Formula & Space group & Method & Average sound velocity [km/s] \\
\hline
GdC₆N₉ & Cmcm, No. 63 & ML-DFT (r2SCAN) & 2.69 \\
NiNb₂Te₅ & P2₁/c, No. 14 & ML-DFT (r2SCAN) & 1.76 \\
ordered Sr₃Zr₀.₁₂₅Ti₀.₈₇₅O₅ & I4̄m2, No. 119 & ML-DFT (r2SCAN) & 3.77 \\
Ca2Y4InPd6Au2 & P4/mbm & ML-DFT (r2SCAN) & 2.08 \\
Ga₂Zr₄ScLa & P6̄m2, No. 187 & ML-DFT (r2SCAN) & 2.76 \\
Ga₃ZnPd₄La₂ & P4̄m2, No. 115 & ML-DFT (r2SCAN) & 1.45 \\
Ba3SeS2 & P-3m1 & ML-r²SCAN+rVV10 & 2.64 \\
Ni₂HfO & Cmmm, No. 65 & ML-DFT (r2SCAN) & 3.03 \\
In₂Ge & I4̄m2, No. 119 & ML-DFT (r2SCAN) & 1.49 \\
Ga₉Rh₂La & P6/mmm, No. 191 & ML-DFT (r2SCAN) & 2.29 \\
PdYGe & Fmm2, No. 42 & ML-DFT (r2SCAN) & 2.83 \\
InPd₄Fe₃ & Pmmm, No. 47 & ML-DFT (r2SCAN) & 2.60 \\
ZnZr₂YC & P4/mmm, No. 123 & ML-DFT (r2SCAN) & 4.22 \\
Mn₃Bi₂CaO₁₁ & Pn3̄, No. 201 & ML-DFT (r2SCAN) & 3.88 \\
Cr2AsO6 & P42/mnm & ML-r²SCAN+U & 5.51 \\
Tb₂CoS₂O₁₄Te₂ & P1̄, No. 2 & ML-r²SCAN+U & 2.66 \\
Sn₂PdAu & Pmc2₁, No. 26 & ML-DFT (r2SCAN) & 1.87 \\
Ca8Pt3Ag & P4/mmm & ML-DFT (r2SCAN) & 2.08 \\
Ni₄Zr₃Si₄ & Immm, No. 71 & ML-DFT (r2SCAN) & 4.65 \\
C21H12 & R3c & ML-r²SCAN+rVV10 & 2.13 \\
Li7La3InTe3N4 & R-3m & ML-r²SCAN+rVV10 & 3.07 \\
Al₂Ti₃La & C2/m, No. 12 & ML-DFT (r2SCAN) & 3.37 \\
Ra3SrO & Pm-3m & ML-r²SCAN+rVV10 & 1.53 \\
Au₂Pt₃Nb₃ & P4₂/n, No. 86 & ML-DFT (r2SCAN) & 2.52 \\
PtCoBiO₆ & P4₂nm, No. 102 & ML-r²SCAN+U & 3.29 \\
V₂ScO₄ & I4₁/amd, No. 141 & ML-r²SCAN+U & 3.97 \\
ZnNpP₂O₈ & P6₃mc, No. 186 & ML-r²SCAN+U & 3.19 \\
YSi2 & Cmmm & ML-DFT (r2SCAN) & 3.24 \\
MgIn₉Cu₉SiNi₆ & R3̄m, No. 166 & ML-DFT (r2SCAN) & 2.51 \\
Ni11V6O26 & P3 & ML-DFT (r2SCAN) & 4.14 \\
CoTiC₂ & R3̄m, No. 166 & ML-DFT (r2SCAN) & 5.76 \\
Ga₅NbEu₄ & P4/mmm, No. 123 & ML-DFT (r2SCAN) & 2.29 \\